{"compound": "B4Al2AuZn", "space_group": "R-3m", "method": "ML-r2SCAN meta-GGA", "energy of cohesion [eV per atom]": 4.66}
{"compound": "Ra3CaF8", "space_group": "I4/mmm", "method": "ML-r2SCAN meta-GGA", "energy of cohesion [eV per atom]": 5.20}
{"compound": "MgCo3Ni6Sn", "space_group": "Cmcm", "method": "ML-r2SCAN meta-GGA", "energy of cohesion [eV per atom]": 4.32}
{"compound": "In2WO3", "space_group": "P1", "method": "ML-r2SCAN meta-GGA", "energy of cohesion [eV per atom]": 5.11}
{"compound": "MgRh2Bi", "space_group": "Fm-3m", "method": "ML-r2SCAN meta-GGA", "energy of cohesion [eV per atom]": 4.02}
{"compound": "La6Co2Ni", "space_group": "P-31m", "method": "ML-r2SCAN+rVV10", "energy of cohesion [eV per atom]": 4.46}
{"compound": "Pd5Tl3", "space_group": "Pmma", "method": "ML-r2SCAN meta-GGA", "energy of cohesion [eV per atom]": 3.55}
{"compound": "LaTiC2", "space_group": "Pnma", "method": "ML-r2SCAN+rVV10", "energy of cohesion [eV per atom]": 6.63}
{"compound": "SbO(TeO4)F", "space_group": "P21/c", "method": "ML-r2SCAN+rVV10", "energy of cohesion [eV per atom]": 3.92}
{"compound": "Mg3Mn2O7", "space_group": "I4/mmm", "method": "ML-r2SCAN meta-GGA", "energy of cohesion [eV per atom]": 5.06}
{"compound": "Zn2GaHg", "space_group": "P4/mmm", "method": "ML-r2SCAN meta-GGA", "energy of cohesion [eV per atom]": 1.67}
{"compound": "ScAgB", "space_group": "Cmcm", "method": "ML-r2SCAN meta-GGA", "energy of cohesion [eV per atom]": 4.86}
{"compound": "ZrCa3Ru", "space_group": "Cm", "method": "ML-r2SCAN meta-GGA", "energy of cohesion [eV per atom]": 3.69}
{"compound": "Zn9Fe3Pd4Pt8", "space_group": "R-3m", "method": "ML-r2SCAN meta-GGA", "energy of cohesion [eV per atom]": 4.16}
{"compound": "Zn24Co23AlO24N24", "space_group": "Cm", "method": "ML-r2SCAN meta-GGA", "energy of cohesion [eV per atom]": 4.08}
{"compound": "Y6Mg3ScIn5Pd2", "space_group": "P3m1", "method": "ML-r2SCAN meta-GGA", "energy of cohesion [eV per atom]": 3.82}
{"compound": "HfTaCP", "space_group": "P-6m2", "method": "ML-r2SCAN meta-GGA", "energy of cohesion [eV per atom]": 7.39}
{"compound": "SiAg6PCl8", "space_group": "P-4", "method": "ML-r2SCAN+rVV10", "energy of cohesion [eV per atom]": 3.06}
{"compound": "Rb3EuF7", "space_group": "Cm", "method": "ML-r2SCAN meta-GGA", "energy of cohesion [eV per atom]": 4.03}
{"compound": "SrPdAl4", "space_group": "F-43m", "method": "ML-r2SCAN meta-GGA", "energy of cohesion [eV per atom]": 3.70}
{"compound": "YMg11Pt", "space_group": "C2/m", "method": "ML-r2SCAN meta-GGA", "energy of cohesion [eV per atom]": 2.34}
{"compound": "HCoIrFe", "space_group": "F-43m", "method": "ML-r2SCAN meta-GGA", "energy of cohesion [eV per atom]": 4.70}
{"compound": "Ti5Mn5Co2Ru", "space_group": "Pnnm", "method": "ML-r2SCAN meta-GGA", "energy of cohesion [eV per atom]": 4.50}
{"compound": "Os3Ni2Ge4", "space_group": "C2/m", "method": "ML-r2SCAN meta-GGA", "energy of cohesion [eV per atom]": 5.45}
{"compound": "Zr2N2Te", "space_group": "I4/mmm", "method": "ML-r2SCAN meta-GGA", "energy of cohesion [eV per atom]": 6.35}
{"compound": "Sc4TiO5", "space_group": "R-3m", "method": "ML-r2SCAN+rVV10", "energy of cohesion [eV per atom]": 6.72}
{"compound": "La4Co2Ag5", "space_group": "P2/m", "method": "ML-r2SCAN meta-GGA", "energy of cohesion [eV per atom]": 3.73}
{"compound": "ZnAl2GeN4", "space_group": "Cmc21", "method": "ML-r2SCAN meta-GGA", "energy of cohesion [eV per atom]": 4.89}
{"compound": "Sr2V5Ga3", "space_group": "P4mm", "method": "ML-r2SCAN meta-GGA", "energy of cohesion [eV per atom]": 3.71}
{"compound": "Na6Y2TaW3O20", "space_group": "Pnma", "method": "ML-r2SCAN meta-GGA", "energy of cohesion [eV per atom]": 5.73}
{"compound": "MgAlSbO", "space_group": "Cc", "method": "ML-r2SCAN+rVV10", "energy of cohesion [eV per atom]": 4.26}
{"compound": "Y3AlIn3Ge2", "space_group": "P-62m", "method": "ML-r2SCAN meta-GGA", "energy of cohesion [eV per atom]": 4.06}